# Output of a DFT surrogate for known or invented materials (not first-principles results)

AlNi6O [#123] was studied in ML-r²SCAN, where its 633 nm reflectance equals 64.4 %.
Al12Au6Mg8Rh11Y2 [#12] was studied in ML-r²SCAN, where its ρ0λ product equals 19.9 ×10⁻¹⁶ Ω m².
Within ML-r²SCAN, C4H6CdO6 [#2] (300 K) is found to have a four-phonon share of heat-carrying phonon scattering in per cent of 24.3.
Within ML-r2SCAN+rVV10, SrSi9B9H32C18O4 [#2] is found to have an energy separation between the two highest valence bands of 0.128 eV.
Within ML-r2SCAN+rVV10, AuNi2Sb6 [#12] is found to have a hyperbolic spectral bandwidth Δ(ħω) of 0.000 eV.
Within ML-r²SCAN, Li2PbSe2 [#15] (300 K) is found to have a lattice thermal conductivity (kL) of 1.15 W m-1 K-1.
AsGaMnSr [#129] was studied in ML-r2SCAN+rVV10, where its ħω_p (intraband, unscreened) equals 3.92 eV.
HgHfMoO6 [P42nm] was studied in ML-r2SCAN shifted to the HSE06 gap, where its direct contribution to the absorption coefficient at 589 nm equals 0.0 per μm.